Estimates for ideal, clean interfaces

When V(110) bonded to YF3(111) is calculated with ML-estimated r2SCAN+rVV10 (remark: this method failed a lab check: a work of adhesion's change between two substrates), the work of interfacial separation per unit area is 1.14 J/m2.
When monoclinic ZrSe3(001) on kesterite-type Cu2ZnSnS4(001) is calculated with ML-estimated r2SCAN+rVV10, the interface separation energy is 0.4 J/m2.
We ran ML-estimated r2SCAN+rVV10 on P6/mmm TaB2(10-11) on Fm-3m MgO(100) (remark: this method failed a lab check: work of separation) and found that its interface separation energy is 0.83 J/m2.
When monoclinic TiO(001) on tetragonal FePt(001) is calculated with ML-estimated r2SCAN+rVV10, the interface separation energy is 3.4 J/m2.
We ran ML-estimated r2SCAN+rVV10 on tetragonal LaCuOS(001) on orthorhombic Na2S5(001) and found that its interface separation energy is 0.96 J/m2.
We ran ML-estimated r2SCAN+rVV10 on hexagonal NbN(10-10) on hexagonal WB2(0001) and found that its interface separation energy is 4.49 J/m2.
When Cmcm CaAg(001) on P63/mmc Li3As(0001) is calculated with ML-estimated r2SCAN+rVV10 (remark: this method failed a lab check: work of separation), the interface separation energy is 0.89 J/m2.
We ran ML-estimated r2SCAN+rVV10 on hexagonal WN(0001) on CuAu-type NbIr(100) and found that its interface separation energy is 6.03 J/m2.